Estimates for ideal, clean interfaces

TiW(100) [Fd-3m] [bcc (100)] deposited on V3B4(001) [Immm] by ML-r²SCAN+rVV10 => work of separation (WoS) 4.61 J m⁻²